| compound | space group | case | method | remark | result |
|---|---|---|---|---|---|
| Y3Fe2Pd7 | R-3m | - | ML-r2SCAN | - | G 49 GPa |
| amorphous antimony-tellurium (26 at.% Sb and 74 at.% Te) | - | - | ML-r2SCAN+D3 | a learned potential made the glass | E_form 0.0 eV atom⁻¹ |
| film of CaTiO3(010) on GaAs(100), fit 2 | - | - | ML-r2SCAN+rVV10 | this method failed a lab check | interface separation energy 1.2 J/m² |
| Al0.375Ga0.625As0.875P0.125/AlP (substrate: GaAs(001)) | - | - | ML-HSE06+SOC | this method failed a lab check | conduction band step from Al0.375Ga0.625As0.875P0.125 to AlP -0.7 eV |
| amorphous arsenic-tellurium (14 at.% As and 86 at.% Te) | - | - | ML-r2SCAN+rVV10 | a learned potential made the glass | modulus of elasticity 19 GPa |
| film of cubic La2O3(110) on LaRhO3(100) | - | - | ML-r2SCAN+rVV10 | this method failed a lab check | interface separation energy 1.7 J/m² |
| ZnTe/InP on InP(110) | - | - | ML-HSE06+SOC | this method failed a lab check | conduction band step from ZnTe to InP -1.1 eV |
| Ga4GeAs2Te | I-42m | Ag on Ga's site, in the growth that favours it most | ML-r2SCAN+rVV10 with HSE06 band edges | further charges may be stable | formation energy ΔE_f with the Fermi level at the center of the bandgap 1.6 eV |